Learned estimates of DFT results for materials that may not exist.

ML-r2SCAN predicts that Sc3Nb on amorphous HfO2 with 4.5 O/nm² between them (remark: a learned potential made the glass) has a rigid work of separation of 3.90 J/m2.